None of the values below was calculated or measured; each is a machine-learned estimate of what the named method would yield. Some random noise has been added.

Estimated r2SCAN+rVV10 relaxed separation energy per unit area for B-ended aluminium diboride-type ZrB2(0001) coated with Sb(0001), with 6.7 atoms/nm² of Mn at the boundary (remark: this method has passed no lab check, and failed one on pairs that react): 2.39 J/m2.
We report the estimated r2SCAN solute segregation energy (energy with the dopant at its preferred interface site less that with it in the semiconductor) for interstitial Cl where TaGe2 meets Si(110) (remark: an idealized interface) as -3.7 eV.
Going by estimated r2SCAN, the segregation energy (energy change on moving the dopant from inside the semiconductor to its most stable interface site) for the Hf interstitial at the junction of TaNi2 (relaxed from COD 1522278) and Si(111) (remark: an idealized interface) should be -1.89 eV.
This section concerns one Ti atom in an interstitial position at the buried interface of BaGe-covered Si(111) (remark: an idealized interface), whose interfacial dopant segregation energy in estimated r2SCAN is about -0.8 eV.
Next is a film of Ti(0001) on rock salt-type ScN(001) with a sheet density of 4.0e14 C atoms per cm² at the interface (remark: not checked against measurements), where estimated r2SCAN puts the interfacial work of separation at 3.0 J/m2.
The estimated r2SCAN+rVV10 number for the relaxed work of separation (cost per unit area of detaching the film, with the impurity on the more favourable face) of a layer of In(101) on a substrate of orthorhombic perovskite-type LaGaO3(120) with Cl at 0.88 monolayer coverage sandwiched between them (remark: this method failed a lab check: a work of adhesion's change between two substrates) is about 0.8 J/m2.
Turning to the H-on-N substitution next to the Bi_N substitutional defect in bulk hexagonal BN, the estimated HSE06 binding energy (energy released when two neutral defects form a neutral pair) amounts to about 3.33 eV.
The estimated r2SCAN number for the segregation energy (minimum dopant energy over interface sites minus its energy within the semiconductor) of the Ga_Si substitutional defect at the junction of Yb and SiGe(001) (remark: an idealized interface) is -1.1 eV.
